Values estimated by a neural network for possibly hypothetical materials.

ML-r2SCAN+rVV10 gives RbInTe₂ [I4/mcm, #140] (remark: without LO-TO splitting) a highest Γ-point phonon frequency of 187 cm^-1. ML-r2SCAN+U+rVV10 predicts that GeMg₂(GaO₃)₂ [C2/m, #12] (remark: without LO-TO splitting) has a highest Γ-point phonon frequency of 685 cm^-1. ML-r2SCAN+rVV10 gives As₂O₃ [Pnma, #62] (remark: without LO-TO splitting) a highest Γ-point phonon frequency of 840 cm^-1. ML-r2SCAN predicts that Sr₄Sn₃O₁₀ [Cmce, #64] (remark: without LO-TO splitting) has a highest Γ-point phonon frequency of 781 cm^-1.